Surrogate-model predictions

## ScPt₃(111) [Pm3̄m] covered by Ag(110) [Fm3̄m]
ML-r2SCAN+rVV10 results
interface separation energy: 2.52 J/m²